# Properties predicted by machine learning (not calculations)

CaPtIn (space group #189), (11-21) facet
functional: ML-r2SCAN
surface energy γ: 0.89 J m-2

Ti2Nb3Sb2Se3S11 (space group #12)
functional: ML-HSE06
predicted bandgap: 0.00 eV

Bi2Ti4O11 (space group C2/c), C on O's site
functional: ML-r2SCAN with HSE06 band edges
remark: further charges may be stable
(1+/0) level relative to the valence band maximum: 2.62 eV

(B2O3)0.339(K2O)0.261(Al2O3)0.139(SiO2)0.261 glass
functional: ML-r2SCAN+rVV10
remark: a learned potential made the glass
Young's modulus: 32.4 GPa

amorphous Al40Ti34Si17La9 oxide
functional: ML-r2SCAN+rVV10
remark: a learned potential made the glass
Young's modulus: 112 GPa

FrGd2CoAuF12 (space group P-1)
functional: ML-r2SCAN
remark: without LO-TO splitting
maximum zone-center phonon frequency (no LO-TO splitting): 549 cm^-1

CaSnO3 (space group #221), point defect Sn_{i}
functional: ML-HSE06
remark: further charges may be stable
(1+/0) level relative to the valence band maximum: 3.66 eV

Bi6Zn5 (space group #139), (001) facet
functional: an ML model of the study of adsorption in HSE06+D4 (starting from r2SCAN's structures)
HSE06-D4 Ead of O: 1.16 eV